Predictions of a model fitted to DFT for possibly hypothetical materials

2L-CuBiP2Se6 (SG 148)
functional: ML-r2SCAN+rVV10
remark: this method failed a lab check
work of separation: 0.271 J/m²

bilayer FeCl3
functional: ML-r2SCAN+rVV10
remark: this method failed a lab check
work of separation: 0.192 J/m²

PbP2Te4 homobilayer
functional: ML-r2SCAN+rVV10
remark: this method failed a lab check
work of separation: 0.329 J/m²

bilayer YCl3
functional: ML-r2SCAN+rVV10
remark: this method failed a lab check
work of separation: 0.149 J/m²

Sc2S homobilayer
functional: ML-r2SCAN+rVV10
remark: this method failed a lab check
work of separation: 0.397 J/m²

TaPd2Se2 homobilayer
functional: ML-r2SCAN+rVV10
remark: this method failed a lab check
work of separation: 0.383 J/m²

NaCSO3F3 homobilayer
functional: ML-r2SCAN+rVV10
remark: this method failed a lab check
work of separation: 0.139 J/m²

bilayer TaNiTe3
functional: ML-r2SCAN+rVV10
remark: this method failed a lab check
work of separation: 0.351 J/m²